Estimates, from a fitted model

For each compound: ML-estimated Debye temperature [kelvin]; ML-estimated energy of formation [eV/atom]; ML-estimated thermal conductivity [W m⁻¹ K⁻¹]
Co₀.₉₇₂Mn₀.₁₀₈Ge: 420, -0.21, 10.8
CeNiSi3 (P63/mmc): 410, -0.71, 12.8
Sr₂Mn₂NiAs₂O₂: 260, -1.6, 2.80
Li₁₁Sb₁₈: 220, -0.33, 1.88
Cr₁.₂₁O₀.₁₂Te₁.₈₈ (P3̄): 200, -0.43, 1.54
Cs₃BaMn₂Sb₃: 140, -0.62, 0.89
Cu₀.₉₄Ag₀.₀₆F₂: 340, -1.8, 2.91
CeDy: 140, -0.05, 9.4
PtRe₂: 420, -0.17, 48.3
LaSn1.52Pb1.48: 160, -0.59, 19.6
TaReGe: 300, -0.30, 7.6
PrPdAu₂: 180, -0.69, 20.2
Pd₀.₁Ni₀.₉P₃: 510, -0.32, 9.4
Mg₀.₂₁₂₈Mn₂.₄₄₇₂Rh₅B₂ (P4/mbm): 370, -0.44, 15.5
Nd3ZrSb5: 240, -1.1, 8.8
V₅SiB₁.₉₄Te₀.₀₆: 720, -0.70, 27.8